# Surrogate-model predictions for materials that may not exist

ML-r²SCAN run on Sc5Si3 on Si(111), with segregated Sr finished: interface energy E_int = 0.60 J/m2
ML-r²SCAN run on PdCu on Ge(111) finished: interface energy E_int = -0.46 J/m2
ML-r²SCAN run on TiPt8/H-terminated diamond (110) contact finished: interface energy E_int = 0.79 J/m2
ML-r²SCAN run on hafnium trialuminide/AlGaSb2 (110) contact finished: interface energy E_int = 1.14 J/m2
ML-r²SCAN run on Ni4B3 on AlSb(001) finished: interface energy E_int = 0.91 J/m2
ML-r²SCAN run on YPd3/Cd2SeTe (001) contact finished: interface energy E_int = 0.15 J/m2
ML-r²SCAN run on Cu3Se2 on AlN(0001) finished: interface energy E_int = 1.77 J/m2
ML-r²SCAN run on manganese monoboride/Ga2AsP (001) contact finished: interface energy E_int = 2.59 J/m2
ML-r²SCAN run on Ir on Ga2AsP(110) finished: interface energy E_int = 0.76 J/m2
ML-r²SCAN run on niobium trialuminide/aluminum nitride (000-1) contact finished: interface energy E_int = 1.95 J/m2
ML-r²SCAN run on ScIr2/AlGaSb2 (001) contact finished: interface energy E_int = 0.43 J/m2
ML-r²SCAN run on VSi2 on Cd2SeTe(001) finished: interface energy E_int = 1.62 J/m2
ML-r²SCAN run on PdCoO2/zinc sulfide (001) contact finished: interface energy E_int = -0.93 J/m2
ML-r²SCAN run on TaPd2/AlGaN2 (0001) contact finished: interface energy E_int = 1.60 J/m2
ML-r²SCAN run on TiRe/cadmium sulfide (000-1) contact finished: interface energy E_int = -0.23 J/m2
ML-r²SCAN run on Au3Cu/germanium (001) contact finished: interface energy E_int = 0.56 J/m2